Surrogate-model predictions

| crystal | space group | case | method | result |
|---|---|---|---|---|
| 4H-SiC | P63mc | Ag on C's site next to Ge on C's site | ML-HSE06 | Eb for Ag_C (q = -3) + Ge_C (q = 0) ⇌ (Ag_C-Ge_C) (q = -3) (isolated defects minus complex) -0.15 eV |
| polar orthorhombic hafnia | Pca21, no. 29 | Al-on-Hf substitution neighboring a Be-on-Hf substitution (Al_Hf–Be_Hf) | estimated HSE06 | Eb for Al_Hf (q = 0) + Be_Hf (q = +1) ⇌ (Al_Hf-Be_Hf) (q = +1) (isolated defects minus complex) 1.37 eV |
| diamond-cubic silicon | Fd-3m, no. 227 | Fe interstitial migration, +2 charge state | surrogate r²SCAN | migration barrier 0.73 eV |
| wurtzite gallium(III) nitride | P63mc, no. 186 | Sc-on-Ga substitution neighboring a native N interstitial (Sc_Ga–N_i) | ML-predicted HSE06 | Eb for Sc_Ga (q = 0) + N_i (q = -1) ⇌ (Sc_Ga-N_i) (q = -1) (isolated defects minus complex) 0.68 eV |